Properties predicted by machine learning for real and hypothetical materials

When C4H8Br2N4Zn [P2_1/c] is calculated with ML-r²SCAN+rVV10, the effective mass of electrons is 2.8 m_e.

When GdCo18In9Ga8O36 [P-3m1] is calculated with ML-r²SCAN, without spin-orbit coupling, over all directions, the effective mass of electrons is 0.40 m_e.

When Zn2InOF5 [Cmmm] is calculated with ML-r²SCAN+rVV10, the effective mass of electrons is 0.38 m_e.

We ran ML-r2SCAN on CdGaPS [R3m] and found that its effective mass of electrons is 0.135 m_e.

When La2SbFeO6 [P21/c] is calculated with ML-r2SCAN, the effective mass of electrons is 3.7 m_e.

When Ta2MnVFeO10 [Fm-3] is calculated with ML-r²SCAN+U, the effective mass of electrons is 3.3 m_e.

When BeAl2Se4 [I-4] is calculated with ML-r²SCAN+rVV10, the effective mass of electrons is 0.39 m_e.

We ran ML-r²SCAN+U on Na4CrF6 [P2_1/c] and found that its effective mass of electrons is 3.2 m_e.